According to ML-r2SCAN, an ErPt2/Si (110) stack has an areal energy density of the interface of -0.01 J m-2.